A fitted model's guesses for possibly hypothetical materials (not first-principles results)

LiGa(NH<sub>2</sub>)<sub>4</sub> (space group P2<sub>1</sub>/c, monoclinic)
functional: ML-HSE06 hybrid DFT
optical permittivity ε<sub>opt</sub>: 2.55

CoLu<sub>2</sub>O<sub>4</sub> (space group I4<sub>1</sub>/a, tetragonal)
functional: ML-HSE06, on the structure from r²SCAN+U
optical permittivity ε<sub>opt</sub>: 4.02

AlTa(AsO4)2(SO4) (space group P21)
functional: ML-r2SCAN meta-GGA
optical permittivity ε<sub>opt</sub>: 2.88

ZnSn<sub>2</sub>O<sub>5</sub> (space group Immm, orthorhombic)
functional: ML-HSE06 hybrid DFT
optical permittivity ε<sub>opt</sub>: 3.79

CrV<sub>2</sub>O<sub>4</sub> (space group I4<sub>1</sub>/a, tetragonal)
functional: ML-r²SCAN+U and HSE06
optical permittivity ε<sub>opt</sub>: 5.32

ZnAlAsTe (space group R3m, rhombohedral)
functional: ML-r2SCAN meta-GGA
r2SCAN electronic dielectric constant: 8.2

Be2PN3 (space group Pnma)
functional: ML-r2SCAN meta-GGA
r2SCAN electronic dielectric constant: 4.29

CsPrS<sub>2</sub> (space group R-3m, rhombohedral)
functional: ML-r²SCAN and r²SCAN+rVV10
optical permittivity ε<sub>opt</sub>: 4.67

K4Rb7TlGa4O20 (space group P3221)
functional: ML-HSE06 hybrid DFT
optical permittivity ε<sub>opt</sub>: 2.62

Tl<sub>3</sub>NbO<sub>4</sub> (space group I-43m, cubic)
functional: ML-r²SCAN and r²SCAN+rVV10
optical permittivity ε<sub>opt</sub>: 4.99

IrTaO<sub>4</sub> (space group I4<sub>1</sub>md, tetragonal)
functional: ML-r²SCANh
optical permittivity ε<sub>opt</sub>: 6.69

La3LiSnSe7 (space group P-4m2)
functional: ML-r²SCAN and r²SCAN+rVV10
optical permittivity ε<sub>opt</sub>: 7.35

ordered K<sub>0.5</sub>Na<sub>0.5</sub>Se (space group P-42<sub>1</sub>m, tetragonal)
functional: ML-r2SCAN meta-GGA
optical permittivity ε<sub>opt</sub>: 4.34

SrCa2S2F2 (space group I-42d)
functional: ML-r²SCAN+U and HSE06
optical permittivity ε<sub>opt</sub>: 3.74

TlCaPS<sub>4</sub> (space group P4<sub>1</sub>, tetragonal)
functional: ML-r2SCAN meta-GGA
optical permittivity ε<sub>opt</sub>: 5.19

Cd2GaRh2F15 (space group Pna21)
functional: ML-HSE06 hybrid DFT
optical permittivity ε<sub>opt</sub>: 2.64